Ca2Mg2CuBi3 (P63/mmc)
functional: ML-r2SCAN
polaronic hole mass: 0.215 m_0

Y8Cu2In (R-3m)
functional: ML-r2SCAN
luminous transmittance of a 10 nm thick film: 29.9 %

TiFe4Pd5Pt4 (P4/mmm)
functional: ML-r2SCAN
E(lowest non-FM order) − E(FM): 3 meV per magnetic atom

Ba6AgAl5 (Cmmm)
functional: ML-r2SCAN
reflectivity at 450 nm: 54.6 %